Values estimated by a neural network for known or invented materials (not simulated directly).

1. gallium arsenide/Ga0.8125In0.1875As heterostructure grown on AlAs0.9375P0.0625(001): ML-HSE06 + spin-orbit coupling (remark: this method failed a lab check) valence band offset ΔE_v (positive if lower in In0.1875Ga0.8125As) -0.08 eV
2. Sn0.09375Si0.90625/Ga0.875Al0.125As heterostructure grown on Ge(110): ML-HSE06 + spin-orbit coupling (remark: this method failed a lab check) valence band offset ΔE_v (positive if lower in Al0.125Ga0.875As) 0.17 eV
3. gallium antimonide/In0.625Al0.375As0.6875Sb0.3125 heterostructure grown on GaAs(001): ML-HSE06 + spin-orbit coupling (remark: this method failed a lab check) valence band offset ΔE_v (positive if lower in In0.625Al0.375As0.6875Sb0.3125) 0.63 eV
4. Mg0.6875Hg0.3125S/Si0.5625Ge0.3125Sn0.125 heterostructure grown on Si(110): ML-HSE06 + spin-orbit coupling (remark: this method failed a lab check) valence band offset ΔE_v (positive if lower in Si0.5625Ge0.3125Sn0.125) -1.94 eV
5. Ga0.5625Al0.4375N/In0.3125Al0.4375Ga0.25N heterostructure grown on GaN(0001): ML-HSE06 + spin-orbit coupling (remark: this method failed a lab check) valence band offset ΔE_v (positive if lower in In0.3125Al0.4375Ga0.25N) -0.38 eV
6. AlP0.9375As0.0625/germanium heterostructure grown on In0.5625Ga0.4375P(001): ML-HSE06 + spin-orbit coupling (remark: this method failed a lab check) valence band offset ΔE_v (positive if lower in Ge) -1.42 eV
7. GaSb0.1875As0.8125/In0.1875Ga0.8125As0.25P0.75 heterostructure grown on In0.1875Ga0.8125As(001): ML-HSE06 + spin-orbit coupling (remark: this method failed a lab check) valence band offset ΔE_v (positive if lower in In0.1875Ga0.8125As0.25P0.75) 0.39 eV
8. aluminum arsenide/Al0.5625In0.4375As heterostructure grown on GaAs(110): ML-HSE06 + spin-orbit coupling (remark: this method failed a lab check) valence band offset ΔE_v (positive if lower in In0.4375Al0.5625As) -0.45 eV